Machine-learning estimates, not calculations

formula  method  remark  work of separation [J/m²]
film of cubic LuMg(100) on tetragonal Si₃Ge(112) [diamond structure (110)]  ML-r2SCAN+rVV10  this method failed a lab check: work of separation  3.01
Sc(0001) coating on Ga₂O₃(100) (β-gallia structure)  ML-r2SCAN+rVV10  this method failed a lab check: a work of adhesion's change between two substrates  2.38